Within ML-r²SCAN+U, LiMg2BP2O10H2 (space group P-3m1) is found to have a magnetic moment of 0.000 μB per atom.